Estimated by a model fitted to DFT

diamond-cubic Ge [Fd-3m], extra, interstitial Li atom beside a P atom occupying a Ge site by surrogate HSE06 -> binding energy in the neutral charge state 0.02 eV
monoclinic HfO2, C on O's site next to W on Hf's site by ML-estimated HSE06 -> binding energy evaluated at the conduction band's bottom -0.35 eV
β-Ga2O3, one Sb atom in place of a host Ga atom adjacent to Ti occupying one Ga site by ML-estimated HSE06 -> binding energy (positive if they attract) (Fermi level at the conduction band's bottom) 0.02 eV
In0.5Ga0.5As, with In and Ga in alternate (001) planes (the real alloy is mostly random), iron atom occupying a gallium site next to a tellurium atom occupying an arsenic site by ML-predicted HSE06 -> binding energy (Fermi level at the valence band's top) 0.19 eV
rutile GeO2, nearest-neighbour configuration of Ba occupying one Ge site and Zr occupying one Ge site by surrogate HSE06 -> binding energy (Fermi level at mid-gap) 0.19 eV
4H-SiC, Bi on C's site next to S on Si's site by ML-HSE06 -> binding energy of the -1 complex 1.69 eV
zinc-blende GaAs, vacant As site beside a Ca_Ga substitution by surrogate HSE06 -> energy released by the reaction Ca_Ga(-1) + v_As(-1) → Ca_Ga–v_As(-2) 0.61 eV
zinc-blende CdTe [F-43m], N_Te-P_Te pair by ML-HSE06 -> E_B (neutral) 0.86 eV
wurtzite ZnO, nearest-neighbour pair of interstitial Co and the Fe-on-Zn substitution by ML-HSE06 -> energy gain upon Fe_Zn(+1) + Co_i(+1) → Fe_Zn–Co_i(+2) -0.27 eV
monoclinic ZrO2, V_Zr-Cr_i complex by estimated HSE06 -> binding energy (positive if they attract) (Fermi level at mid-gap) 4.39 eV
bixbyite In2O3 [Ia-3], Ga atom occupying an In site next to interstitial Co by ML-predicted HSE06 -> pair binding energy for a Fermi level at the conduction band's bottom 0.29 eV
α-Al2O3, complex of a Li atom occupying an Al site and Si on the Al site by surrogate HSE06 -> charge-conserving binding energy for Li_Al(-1) + Si_Al(+1) → Li_Al–Si_Al(0) 0.79 eV
InGaZnO4 [P2/m], 1NN complex of the F-on-O substitution with Ag substituting for Zn, an ordered alloy by ML-predicted HSE06 -> complex binding energy with E_F at the valence band's top 0.02 eV
rock-salt MgO, nearest-neighbor pair of C in place of one Mg atom and a C atom occupying a Mg site by estimated HSE06 -> binding energy for E_F pinned at mid-gap 2.21 eV
diamond cubic Si [Fd-3m], Ag on Si's site next to Lu on Si's site by ML-predicted HSE06 -> binding energy for Ag_Si(0) + Lu_Si(-1) → Ag_Si–Lu_Si(-1) 1.3 eV
2H-MoS2 [P63/mmc], Al on Mo's site next to W on Mo's site by estimated HSE06 -> binding energy (positive if they attract) (between neutral defects) -0.12 eV
Cu2O [Pn-3m], Sr occupying one Cu site adjacent to substitutional Ta on the Cu site by ML-estimated HSE06 -> pair binding energy (Sr_Cu(+1) + Ta_Cu(+1) → Sr_Cu–Ta_Cu(+2)) -0.15 eV
sphalerite ZnSe, Nb on the Zn sublattice next to Sc occupying one Zn site by ML-predicted HSE06 -> binding energy (positive if they attract) (Nb_Zn(+1) + Sc_Zn(+1) → Nb_Zn–Sc_Zn(+2)) -0.21 eV
diamond (C), nearest-neighbor pair of a Mn_i interstitial and a H interstitial by surrogate HSE06 -> binding energy, neutral complex from neutral partners 3.61 eV
HfZrO4 [Pc], Y at a Zr site paired with a missing Zr atom, an ordered alloy by ML-estimated HSE06 -> defect-pair binding energy for Y_Zr(-1) + v_Zr(0) → Y_Zr–v_Zr(-1) 0.38 eV
wurtzite AlN, Mo_Al-Si_Al pair by surrogate HSE06 -> neutral binding energy 1.66 eV
bixbyite Y2O3, Ti on the Y sublattice as a nearest neighbour of a single Sc atom replacing Y by surrogate HSE06 -> energy gain upon Sc_Y(+1) + Ti_Y(+1) → Sc_Y–Ti_Y(+2) 0.09 eV
bulk 2H-WSe2, Te occupying one Se site and Cl on the Se sublattice on neighbouring sites by ML-estimated HSE06 -> binding energy (attraction positive) for Cl_Se(0) + Te_Se(0) → Cl_Se–Te_Se(0) 0.03 eV
wurtzite GaN, zirconium on the gallium site beside substitutional phosphorus on the nitrogen sublattice by surrogate HSE06 -> reaction energy gain for P_N(0) + Zr_Ga(+1) → P_N–Zr_Ga(+1) -0.21 eV
CaF2 [Fm-3m], C_i interstitial next to a Cr_i interstitial by estimated HSE06 -> binding energy associated with C_i(+2) + Cr_i(+2) → C_i–Cr_i(+4) -1.03 eV
α-quartz SiO2, empty O lattice site paired with an interstitial Cr atom at nearest-neighbour distance by surrogate HSE06 -> pair binding energy (v_O(+2) + Cr_i(+2) → v_O–Cr_i(+4)) -2.39 eV
bromellite (BeO), Ti_Be-Li_i complex by ML-estimated HSE06 -> charge-conserving binding energy for Ti_Be(0) + Li_i(+1) → Ti_Be–Li_i(+1) 0.39 eV
rutile SnO2, Mg on Sn's site next to interstitial Li by ML-predicted HSE06 -> binding energy of the pair in charge state 0 0.92 eV
BN [F-43m], C_i-Fe_i pair by estimated HSE06 -> binding energy (positive if they attract) (Fermi level at the valence band's top) -1.19 eV
zinc-blende InP, Y_In-Cr_i pair by ML-estimated HSE06 -> E_B (neutral) 0.16 eV
β-Si3N4 [P63/m], Fe-on-Si substitution and Ge on the Si sublattice side by side by surrogate HSE06 -> binding energy (positive if they attract) (Fermi level at the valence band's top) 0 eV
A-type La2O3, complex of Lu at a La site and substitutional Ti on the La sublattice by surrogate HSE06 -> binding energy (positive if they attract) (Fermi level at mid-gap) 0.2 eV